# Neural-network predictions for known or invented materials (not first-principles results)

InBa3Se4Br (space group I4/mcm, no. 140), fluorine-for-selenium substitution (F_{Se}); ML-r2SCAN+rVV10 with HSE06 band edges (remark: further charges may be stable); trap level Et − Ev (1-/0): 2.01 eV
Zn4HgTe4Se (space group C222_1, no. 20), nitrogen-for-selenium substitution (N_{Se}); ML-hybrid DFT (HSE06) (remark: further charges may be stable); trap level Et − Ev (1-/0): 0.01 eV